Surrogate-model predictions

cubic ZrN(100) with a tetragonal NbRu(110) overlayer by ML-r2SCAN+rVV10 -> work of separation W_sep 3.4 J/m2
hexagonal AuSn(101̄1) with a cubic HfC(100) overlayer by ML-r2SCAN+rVV10 -> work of separation W_sep 1.6 J/m2